| Crystal | Space group | Theory | Electron effective mass [electron masses] |
|---|---|---|---|
| Ba4Ge3O10 | I4_1/a | ML-r²SCAN | 0.45 |
| MgScCrS4 | Imma | ML-r²SCAN | 0.81 |
| Bi2WO4(TeO3)2 | C2/c | ML-r²SCAN+rVV10 | 1.54 |
| MgV2O2(PO4)2 | P1 | ML-r²SCAN+U | 4.1 |
| Nd2Ti3O9 | P-3c1 | ML-r²SCAN | 1.57 |
| MnSnHgPbS4 | Cm | ML-r²SCAN+rVV10 | 0.44 |
| In3O2(VO4)2 | P21/c | ML-r²SCAN+U | 13.6 |
| Ca3Mn2O6 | I4/mmm | ML-r²SCAN+U | 1.06 |
| Sr2U2O7 | P-1 | ML-r²SCAN+U | 5.0 |
| Fr3Eu(PO4)2 | Cc | ML-r²SCAN | 18.6 |
| C16H8F4I2N4 | P-1 | ML-r²SCAN+rVV10 | 5.0 |
| ordered In2SnBiPSe1.5S1.5 | C2/m | ML-r²SCAN | 0.238 |